## hexagonal CrZnDy3S7 [P63]
ML-r²SCAN results
largest phonon band gap: 34 cm-1

## monoclinic Ba6TeSe5 [C2/m]
ML-r²SCAN results
largest phonon band gap: 0 cm-1

## monoclinic NiK2H6 [Pc]
ML-r2SCAN+U results
largest phonon band gap: 730 cm-1

## Mg4Se3Te [P42/m]
ML-r²SCAN results
largest phonon band gap: 35 cm-1

## tetragonal Co4CdNb4GeAs2 [I-42d]
ML-r²SCAN results
largest phonon band gap: 0 cm-1

## GePt2PbF12 [I41/a]
ML-r2SCAN+rVV10 results
largest phonon band gap: 128 cm-1

## orthorhombic CuNa2Cl3 [Pnma]
ML-r2SCAN+rVV10 results
largest phonon band gap: 0 cm-1

## orthorhombic ScCdYTe4 [Imma]
ML-r2SCAN+rVV10 results
largest phonon band gap: 5 cm-1

## monoclinic Cd2N3I [C2/c]
ML-r2SCAN+rVV10 results
largest phonon band gap: 904 cm-1

## tetragonal Ir7Sr8Ba4O25 [P4mm]
ML-r²SCAN results
largest phonon band gap: 47 cm-1

## triclinic GaAgAuHf [P-1]
ML-r²SCAN results
largest phonon band gap: 6 cm-1

## CsNdO2 [R-3m]
ML-r2SCAN+rVV10 results
largest phonon band gap: 23 cm-1

## Zr4GeTe5 [C2/m]
ML-r2SCAN+rVV10 results
largest phonon band gap: 4 cm-1

## CsLiMnO2 [C2/m]
ML-r2SCAN+U results
largest phonon band gap: 22 cm-1

## trigonal TiNaAgF6 [P-31c]
ML-r²SCAN results
largest phonon band gap: 66 cm-1

## rhombohedral TiCr2ZnO6 [R3]
ML-r2SCAN+U results
largest phonon band gap: 20 cm-1

## orthorhombic Pt4Fe2AcLa [Ima2]
ML-r2SCAN+rVV10 results
largest phonon band gap: 13 cm-1

## orthorhombic Nb2TiWO10 [Fddd]
ML-r²SCAN results
largest phonon band gap: 50 cm-1

## orthorhombic LiTbSrTe2S [Cmcm]
ML-r2SCAN+rVV10 results
largest phonon band gap: 47 cm-1

## tetragonal ordered Hg0.5Zn0.5S [P-4m2]
ML-r²SCAN results
largest phonon band gap: 46 cm-1

## monoclinic Rb2NaCoC6O6 [P21/c]
ML-r²SCAN results
largest phonon band gap: 1012 cm-1

## orthorhombic CdLi2GeTe4 [Pmn21]
ML-r²SCAN results
largest phonon band gap: 78 cm-1

## tetragonal GaAgI4 [I-4]
ML-r2SCAN+rVV10 results
largest phonon band gap: 59 cm-1

## triclinic SnAg2RaTeS3 [P1]
ML-r2SCAN+rVV10 results
largest phonon band gap: 66 cm-1